Estimated by a model fitted to DFT

[ML-r²SCAN+rVV10] tetragonal AlInP2(100) [zincblende (110)]/cubic Cu3TaTe4(100): interfacial work of separation = 0.6 J m⁻²
[ML-r²SCAN+rVV10] Ta(110) on Pd-terminated delafossite-structured PdCoO2(0001) (remark: this method has passed no lab check, and failed one on pairs that react): interfacial work of separation = 6 J m⁻²